Rough figures, taken from calculations and perturbed at random

Within approximate HSE06, a S atom occupying a N site in wurtzite AlN in P63mc is found to have a transition level above valence band (+1/0) of 5.39 eV.
Mg on In's site in bixbyite In2O3 was studied in approximate HSE06, where its transition level above valence band (0/-1) equals 1.22 eV.
Substitutional Al on the Si sublattice paired with N in place of one O atom in hafnon, HfSiO4 was studied in approximate HSE06 (remark: Al_Si–N_O(+4) has rearranged away from the named sites), where its +4/+3 level, VBM-referenced equals 1.23 eV.
A complex of F occupying one O site and an empty Hf lattice site at nearest-neighbour separation in polar orthorhombic HfO2 was studied in approximate HSE06 (remark: the host may rearrange around F_O–v_Hf(0); F_O–v_Hf can rearrange into a lower defect), where its 0/-1 level, VBM-referenced equals 1.77 eV.